Properties predicted by machine learning for known or invented materials

Crystal  Space group  Theory  Plasma frequency [eV]
Y$_{16}$Mg$_{16}$Ge$_8$B$_7$C  No. 8  ML-r2SCAN meta-GGA  1.71
Ba$_3$Ca$_3$ZrIn$_7$Te$_{14}$  No. 10  ML-r2SCAN+rVV10  1.39